Machine-learning estimates, not calculations

| Compound | Method | Remark | Work of separation W_sep [J m⁻²] |
|---|---|---|---|
| Os(10-10) on a NdCd(100) substrate | ML-estimated r2SCAN+rVV10 | - | 4 |
| NiB(010) on a TiO2(100) (P42/mnm) substrate | ML-estimated r2SCAN+rVV10 | this method failed a lab check: work of separation | 0.8 |
| Ru(0001) on YSi(010) | ML-estimated r2SCAN+rVV10 | this method has passed no lab check, and failed one on pairs that react | 3 |
| GaSb(110) on a RbTmO2(10-14) substrate | ML-estimated r2SCAN+rVV10 | - | 0.5 |
| Os(0001) on O-ended PtCoO2(0001) | ML-estimated r2SCAN+rVV10 | this method has passed no lab check, and failed one on pairs that react | 3.3 |
| CoAl(110) on a La2TiO5(100) substrate | ML-estimated r2SCAN+rVV10 | this method failed a lab check: work of separation | 1.5 |
| NbAu2(10-10) on a MgO2H2(0001) substrate | ML-estimated r2SCAN+rVV10 | this method failed a lab check: work of separation | 1 |
| ThRh3(100) on a Zr2Si(001) substrate | ML-estimated r2SCAN+rVV10 | - | 5.8 |
| Tl(0001) on a ScAl3(111) substrate | ML-estimated r2SCAN+rVV10 | - | 1.3 |
| TiGa3(101) on a Sr2ZnN2(001) substrate | ML-estimated r2SCAN+rVV10 | this method failed a lab check: work of separation | 1 |
| Y2BiO2(103) on a TiAlN2(001) [rock salt (100)] substrate | ML-estimated r2SCAN+rVV10 | - | 1.5 |
| LaRh(010) on a Cs2ZrCl6(110) substrate | ML-estimated r2SCAN+rVV10 | this method failed a lab check: work of separation | 0.4 |
| Pm-3n W(110) on I4/mmm NbGa3(101) | ML-estimated r2SCAN+rVV10 | - | 4.9 |
| P-6m2 MoP(0001) on P4/mmm FePt(001) | ML-estimated r2SCAN+rVV10 | - | 5.5 |
| Fm-3m Al(100) on P6/mmm NbAu2(10-10) | ML-estimated r2SCAN+rVV10 | - | 4 |
| Zr5Si3(0001) on a Mg(0001) substrate | ML-estimated r2SCAN+rVV10 | - | 2.1 |